## Hf2Te (100) (C2/m) covered by tungsten diselenide (0001) (P63/mmc), lattice match 3
ML-r²SCAN+rVV10 results
remark: this method failed a lab check
work of separation: 0.58 J m⁻²

## rhombohedral Ir2Ta3Ti3 (R32)
ML-DFT (r2SCAN) results
electron-phonon resistivity at 300 K: 31.4 micro-ohm cm

## tetragonal F6Hg6Mg3O2S4 (P4mm)
ML-DFT (r2SCAN) results
remark: without LO-TO splitting
highest optical phonon frequency at Γ: 579 cm⁻¹

## Ni29Al5Sb5 (Pmmm)
ML-DFT (r2SCAN) results
bulk modulus: 189 GPa

## rhombohedral Ca3O5Si (R3m)
ML-DFT (r2SCAN) results
predicted bandgap energy: 3.60 eV

## trigonal Cu2GeS4Sr (P3221), Sb substituting for Ge
ML-hybrid DFT (HSE06) results
remark: further charges may be stable
(-/0) CTL above the VBM: 1.44 eV

## Ba2Bi2O5 (100) (P21/c) with an antimony telluride (0001) (R-3m) overlayer
ML-r²SCAN+rVV10 with HSE06 band edges results
valence band discontinuity ΔE_v (positive if higher in Sb2Te3): 1.33 eV

## tetragonal MnNbTa4 (P4/mmm)
ML-DFT (r2SCAN) results
electron-phonon resistivity at 300 K: 13.8 micro-ohm cm

## junction between In0.75Al0.25As0.5P0.5 and Al0.875Ga0.125As0.625Sb0.375 (substrate: GaSb(110))
ML-HSE06+SOC results
remark: this method failed a lab check
conduction band discontinuity ΔE_c (positive if higher in Al0.875Ga0.125As0.625Sb0.375): 0.68 eV

## amorphous Si96Ti4 oxynitride with 14% N
ML-hybrid DFT (HSE06) results
remark: a learned potential made the glass
predicted bandgap energy with band tails included: 3.87 eV

## tetragonal AlCo2Ir2SiW2 (P-4m2)
ML-DFT (r2SCAN) results
bulk modulus: 271 GPa

## Ga3B4Mo4Rh6 (R3)
ML-DFT (r2SCAN) results
predicted bandgap energy: 0.00 eV

## orthorhombic BeMgO2(100) surface (Pna21)
ML-DFT (r2SCAN) results
specific surface energy: 1.30 J m⁻²

## film of NdHg (110) (Pm-3m) on bismuth telluride (0001) (R-3m)
ML-r²SCAN+rVV10 with HSE06 band edges results
remark: this method failed a lab check; 4f levels left out
Schottky barrier Φ_n: -0.71 eV

## orthorhombic CuFe3O2S3(013) surface (Pnma), from the bulk band edges
ML-hybrid DFT (HSE06) results
ionization energy: 6.40 eV

## tungsten (110)/ML arsenene junction
ML-r²SCAN+rVV10 with HSE06 band edges results
remark: this method failed a lab check
Schottky barrier Φ_n: 0.88 eV

## orthorhombic CdGe2O5 (Pbam)
ML-r²SCAN, quasi-harmonic to first order results
mean linear thermal expansion coefficient at 300 K from r2SCAN: 6.8 ×10⁻⁶ K⁻¹

## rhombohedral Eu3Pt2S4(0001) surface (R-3m)
ML-r²SCAN+rVV10 results
specific surface energy: 0.71 J m⁻²

## amorphous Mo71Co24H5 at 1.862 g/cm³
ML-r²SCAN+rVV10 results
remark: a learned potential made the glass
modulus of elasticity: 158 GPa

## monoclinic AgGa5Zn(010) surface (C2/c)
ML-DFT (r2SCAN) results
E_vac − E_F: 4.35 eV

## interface between Ru2B3 and zinc oxide (0001)
ML-r²SCAN with HSE06 band edges results
remark: this method failed a lab check
Schottky barrier Φ_n: -0.54 eV

## hexagonal Hf (P63/mmc), Al in dilute solid solution
ML-DFT (r2SCAN) results
enthalpy of solution from the pure element: -0.63 eV

## rhombohedral Sc3Se8Y5 (R-3m)
ML-hybrid DFT (HSE06) results
predicted bandgap energy: 0.00 eV

## orthorhombic MgO2Zn (Pna21), N substituting for O, optimal growth conditions for forming the defect
ML-r²SCAN with HSE06 band edges results
remark: further charges may be stable
defect formation energy at mid-gap: 2.86 eV